ML estimates.

We ran ML-r2SCAN on NaGd3Co5Sb3S11 (P2_1/c) (calculated at 300 K) and found that its thermal-conductivity-weighted median phonon group velocity is 2.16 km/s. We ran ML-r2SCAN on ScCr2SbO8 (Cm) and found that its energy separation to the next conduction band of the same spin is 0.46 eV. When Mg4ScPt5 (Pmmm) is calculated with ML-r2SCAN, the interband ε2 at 2 eV is 15.4. When Ge2Te (Cmcm) is calculated with ML-r²SCAN+rVV10, the elastic anisotropy index Aᵁ is 3.1.